# Neural-network predictions

## CaV2F12 (P-1)
ML-r2SCAN+U+rVV10 results
estimated hydrostatic deformation potential of the lowest direct gap (dE/d ln V): 0.32 eV

## HP-RbB3O5
ML-DFT (r2SCAN) results
estimated hydrostatic deformation potential of the lowest direct gap (dE/d ln V): -7.69 eV

## SrY2Se4 (I-42d)
ML-r2SCAN+rVV10 results
estimated hydrostatic deformation potential of the lowest direct gap (dE/d ln V): 1.51 eV

## Sr2AlPO6 (Fm-3m)
ML-DFT (r2SCAN) results
estimated hydrostatic deformation potential of the lowest direct gap (dE/d ln V): -10.34 eV

## Ga2ScCrO6 (R3)
ML-r2SCAN+U results
estimated hydrostatic deformation potential of the lowest direct gap (dE/d ln V): -2.41 eV

## C12H14CoF2As2O8 (C2/m)
ML-r2SCAN+rVV10 results
estimated hydrostatic deformation potential of the lowest direct gap (dE/d ln V): 0.64 eV

## V2(BF4)F6 (P1)
ML-r2SCAN+U results
estimated hydrostatic deformation potential of the lowest direct gap (dE/d ln V): 0.18 eV

## Sr6Bi2Mg2Te5 (R-3m)
ML-r2SCAN+rVV10 results
estimated hydrostatic deformation potential of the lowest direct gap (dE/d ln V): 1.41 eV

## AgCO2N5 (P2_1/c)
ML-DFT (r2SCAN) results
estimated hydrostatic deformation potential of the lowest direct gap (dE/d ln V): 1.61 eV

## CaCo(AsO4)2 (P-1)
ML-r2SCAN+U results
estimated hydrostatic deformation potential of the lowest direct gap (dE/d ln V): 0.23 eV

## Ni2CrTa2O8 (P-1)
ML-r2SCAN+U results
estimated hydrostatic deformation potential of the lowest direct gap (dE/d ln V): 5.39 eV

## BCrVO6 (P4_2nm)
ML-r2SCAN+U results
estimated hydrostatic deformation potential of the lowest direct gap (dE/d ln V): -1.26 eV

## Sm2Zr2O7 (Fd-3m)
ML-DFT (r2SCAN) results
remark: 4f levels left out
estimated hydrostatic deformation potential of the lowest direct gap (dE/d ln V): 1.74 eV

## CaSbO4 (I41/amd)
ML-DFT (r2SCAN) results
estimated hydrostatic deformation potential of the lowest direct gap (dE/d ln V): -0.16 eV

## La2Te4O11 (C2/c)
ML-DFT (r2SCAN) results
estimated hydrostatic deformation potential of the lowest direct gap (dE/d ln V): 1.43 eV

## BaMg2Al2N4 (Cm)
ML-DFT (r2SCAN) results
estimated hydrostatic deformation potential of the lowest direct gap (dE/d ln V): -0.82 eV

## CaMn2Ge4O12 (P1)
ML-r2SCAN+U results
estimated hydrostatic deformation potential of the lowest direct gap (dE/d ln V): -0.54 eV

## Na2La3InCu2Se4S4 (Cmcm)
ML-r2SCAN+rVV10 results
estimated hydrostatic deformation potential of the lowest direct gap (dE/d ln V): -2.21 eV

## InMo4O8 (R3m)
ML-DFT (r2SCAN) results
estimated hydrostatic deformation potential of the lowest direct gap (dE/d ln V): 0.77 eV

## Sr3VAs3O (Pnma)
ML-r2SCAN+rVV10 results
estimated hydrostatic deformation potential of the lowest direct gap (dE/d ln V): 0.56 eV

## BaSr7Te2O14 (P4_2nm)
ML-DFT (r2SCAN) results
estimated hydrostatic deformation potential of the lowest direct gap (dE/d ln V): -4.79 eV

## BaCa2Cl8 (C2/m)
ML-DFT (r2SCAN) results
estimated hydrostatic deformation potential of the lowest direct gap (dE/d ln V): 0.71 eV

## AlTa3N6 (R3)
ML-DFT (r2SCAN) results
estimated hydrostatic deformation potential of the lowest direct gap (dE/d ln V): -0.08 eV

## NiHf2S4 (Cm)
ML-DFT (r2SCAN) results
estimated hydrostatic deformation potential of the lowest direct gap (dE/d ln V): 1.33 eV

## Cs2NaRhF6 (Fm-3m)
ML-r2SCAN+rVV10 results
estimated hydrostatic deformation potential of the lowest direct gap (dE/d ln V): -1.17 eV

## Cd4TeOS2 (I-42m)
ML-r2SCAN+rVV10 results
estimated hydrostatic deformation potential of the lowest direct gap (dE/d ln V): -1.67 eV

## As2O4 (P21/c)
ML-r2SCAN+rVV10 results
estimated hydrostatic deformation potential of the lowest direct gap (dE/d ln V): -0.51 eV

## La3Y3Bi10Te24 (C2)
ML-DFT (r2SCAN) results
estimated hydrostatic deformation potential of the lowest direct gap (dE/d ln V): 1.46 eV

## YbBrF (Cmcm)
ML-DFT (r2SCAN) results
estimated hydrostatic deformation potential of the lowest direct gap (dE/d ln V): -0.69 eV

## Nd3CuSnS7 (P63)
ML-DFT (r2SCAN) results
remark: 4f levels left out
estimated hydrostatic deformation potential of the lowest direct gap (dE/d ln V): -2.11 eV

## AgPdF6 (P-1)
ML-r2SCAN+U+rVV10 results
estimated hydrostatic deformation potential of the lowest direct gap (dE/d ln V): 0.13 eV

## SnRuTe (Pmn2_1)
ML-DFT (r2SCAN) results
estimated hydrostatic deformation potential of the lowest direct gap (dE/d ln V): -0.54 eV